Machine-learning estimates, not calculations

Task: estimate the ML-HSE06 hybrid DFT result for In on C's site next to vanadium (V, which isn't a vacancy) on C's site in C [Fd-3m] (remark: shallow levels aren't counted).
Answer: transition level above valence band (0/-1) 4.31 eV

Q: What does estimated HSE06 give for the nearest-neighbour pair of a single Sn atom replacing Al and Mo on the Al sublattice in α-Al2O3?
A: The binding energy with pair and constituents neutral is 0.67 eV.

Q: What does ML-HSE06 give for the Ca_In-F_i pair in bixbyite In2O3 [Ia-3] (remark: shallow levels aren't counted)?
A: The energy of the 0/-1 transition above the valence band top is 0.9 eV.

Q: What does surrogate HSE06 give for Fe occupying one Ga site with a single Ga atom replacing N as its nearest neighbour in wurtzite GaN?
A: The association energy for Fe_Ga(-1) + Ga_N(-1) → Fe_Ga–Ga_N(-2) is 0.89 eV.